Estimated by a model fitted to DFT

ML-predicted hybrid DFT (HSE06) predicts that the beryllium-tin pair (Be_Zr–Sn_Zr) in monoclinic ZrO2 (#14) (remark: shallow levels aren't counted) has a (+/0) thermodynamic transition level above the valence band edge of 0.78 eV.

surrogate hybrid DFT (HSE06) gives the magnesium-hydrogen pair (Mg_Zr–H_i) in ZrHfO4 (#7) (long-range-ordered alloy) a binding energy of the complex (positive = bound) for (Mg_Zr-H_i)[2+] from Mg_Zr[+] + H_i[+] of 0.35 eV.

surrogate DFT (r2SCAN) gives interstitial chromium (Cr_i) diffusion in GaAs (+3 charge state) a migration barrier of 1.32 eV.

surrogate hybrid DFT (HSE06) predicts that the tin-titanium pair (Sn_In–Ti_In) in InP has a binding energy of the complex (positive = bound) for (Sn_In-Ti_In)[2+] from Sn_In[+] + Ti_In[+] of -0.28 eV.